ML estimates for possibly hypothetical materials (not simulated directly)

ML-r2SCAN+rVV10 run on F-43m TiPtSn(110) on Cmcm CaSO4(010) (remark: this method failed a lab check) finished: work of separation = 0.59 J m⁻²
ML-r2SCAN+rVV10 run on Al(100)/Ti2GaC(0001) (remark: this method failed a lab check) finished: work of separation = 4.00 J m⁻²
ML-r2SCAN+rVV10 run on BiSe2(10-1)/InAs(111)A (remark: this method failed a lab check) finished: work of separation = 0.99 J m⁻²
ML-r2SCAN+rVV10 run on CrSb(10-11)/FeNi(001) (remark: this method failed a lab check) finished: work of separation = 3.17 J m⁻²